{"formula": "K₃FeS₃", "sg": "P2₁/c, no. 14", "case": "Fe_K", "xc": "ML-DD-RSH-CAM", "remark": "further charges may be stable", "transition level above valence band (+1/0) [eV]": 2.6}
{"formula": "Mg₂FeCo₅B₁₂", "sg": "P3̄m1, no. 164", "xc": "ML-DFT (r2SCAN)", "mean linear thermal expansion at 300 K [ppm/K]": 8}
{"formula": "Ir₃Zr/a-Al₂O₃ interface, with 2 O/nm² at the interface", "xc": "ML-DFT (r2SCAN)", "remark": "a learned potential made the glass", "unrelaxed work of separation [J/m²]": 2.7}
{"formula": "Sr₃Fe₂Zr₂SiO₁₂", "sg": "I4₁/acd, no. 142", "xc": "ML-hybrid DFT (HSE06)", "estimated band gap [eV]": 4.0}
{"formula": "(001) RhSbAs surface", "sg": "P2₁/c, no. 14", "case": "from the bulk band edges", "xc": "ML-DFT (r2SCAN)", "ionization potential [eV]": 4.9}
{"formula": "(100) TaTi₂B₃Pd₇ surface", "sg": "F4̄3m, no. 216", "xc": "ML-DFT (r2SCAN)", "surface energy [J/m2]": 1.8}
{"formula": "Ni4Tl4Ga", "sg": "Amm2", "xc": "ML-DFT (r2SCAN)", "bulk modulus [GPa]": 68}
{"formula": "1L-phosphorene/Al (111)", "xc": "ML-r²SCAN+rVV10", "unrelaxed work of separation [J/m²]": 0.7}